Surrogate-model predictions

NiSb(0001) [P6$_3$/mmc]/GaGeTe(0001) [R$\bar{3}$m] junction
functional: estimated r2SCAN+rVV10
remark: this method failed a lab check: work of separation
ideal work of separation: 1.5 J/m²

P63/mcm Mn5Ge3(10-10) on P42/nmc ZrO2(100)
functional: estimated r2SCAN+rVV10
remark: this method failed a lab check: work of separation
ideal work of separation: 1.4 J/m²

Nb$_6$C$_5$(11$\bar{1}$) [C2/m]/RbNdO$_2$(0001) [R$\bar{3}$m] junction
functional: estimated r2SCAN+rVV10
remark: this method failed a lab check: work of separation
ideal work of separation: 0.7 J/m²

NbRu(101) [P4/mmm]/Co$_2$AlSi$_2$(11$\bar{2}$0) [P$\bar{3}$m1] junction
functional: estimated r2SCAN+rVV10
ideal work of separation: 4.2 J/m²

NdOBr(001) [P4/nmm]/PrScO$_3$(101) [Pnma] junction
functional: estimated r2SCAN+rVV10
ideal work of separation: 0.6 J/m²

NiSb$_2$(010) [Pnnm]/Cu$_2$CdSnTe$_4$(101) [I$\bar{4}$2m] junction
functional: estimated r2SCAN+rVV10
remark: this method failed a lab check: work of separation
ideal work of separation: 0.7 J/m²

Pm-3m TmIn3(100) on Fm-3m Cs2SnCl6(100)
functional: estimated r2SCAN+rVV10
remark: this method failed a lab check: work of separation
ideal work of separation: 0.3 J/m²

Cu$_3$Sn(001) [Pmmn]/NdMg$_2$(111) [Fd$\bar{3}$m] junction
functional: estimated r2SCAN+rVV10
ideal work of separation: 2.2 J/m²